According to ML-HSE06, KRb2CdAg2AuF7 (C2) has an estimated E<sub>gap</sub> of 1.2 eV. At the ML-r²SCAN level, a MgRh<sub>3</sub>Ga<sub>2</sub>(11-22) slab (No. 191) shows a work function φ of 4.5 eV. At the ML-HSE06 level, a Ba<sub>3</sub>Pm<sub>2</sub>O<sub>6</sub>(105) slab (No. 139) (from the bulk band edges) (remark: 4f levels left out) shows an IP of 4.0 eV. According to ML-r²SCAN, WMnRhIr (No. 47) has a room-temperature resistivity of 14 μΩ·cm. At the ML-PBEsol level, a Nb<sub>3</sub>Ge<sub>5</sub>(10-10) slab (No. 144) shows a work function φ of 4.3 eV. According to ML-r²SCAN, Ba4Pt2Au (I-42d) has a plasma frequency ω<sub>p</sub> of 2.1 eV. According to ML-r²SCAN+rVV10, C<sub>8</sub>H<sub>14</sub>ClS<sub>3</sub>O<sub>4</sub> (No. 2) has a ΔH<sub>f</sub> of -0.3 eV per atom. At the ML-r²SCAN level, ZnSnV<sub>2</sub>O<sub>8</sub> (No. 12) shows an electron effective mass m* of 3 m_e. At the ML-r²SCAN+rVV10 level, a film of Ni(111) on corundum-type In<sub>2</sub>O<sub>3</sub>(11−20) (remark: this method failed a lab check) shows a work of interfacial separation per unit area of 2.0 J/m2. According to ML-r²SCAN+rVV10, a film of Pm-3m MgAg(100) on Fd-3m La<sub>2</sub>Hf<sub>2</sub>O<sub>7</sub>(110) (remark: this method failed a lab check) has an interface separation energy of 0.8 J/m2. According to ML-r²SCAN+rVV10, Mg<sub>2</sub>ScTe<sub>4</sub> (No. 166) has a ΔH<sub>f</sub> of -1.0 eV per atom. At the ML-r²SCAN level, a dilute Mn solute in Hf (hafnium) (No. 141) shows a solution energy E<sub>sol</sub> (elemental solute reference) of 0.4 eV. At the ML-HSE06 level, a Ba<sub>2</sub>NbO<sub>3</sub>As(001) slab (No. 63) (from the bulk band edges) shows an IP of 3.1 eV. At the ML-r²SCAN level, Na<sub>3</sub>Hf<sub>4</sub>Se<sub>6</sub> (No. 12) shows an estimated E<sub>gap</sub> of 0.0 eV. According to ML-r²SCAN+rVV10 with HSE06 band edges, 1L TiS<sub>3</sub>/Pd(110) (remark: this method failed a lab check) has an n-type SBH of 0.3 eV. According to ML-r²SCAN+rVV10, the (0001) surface of Sb3S2Se (P-3m1) has a γ<sub>surf</sub> of 0.2 J/m2.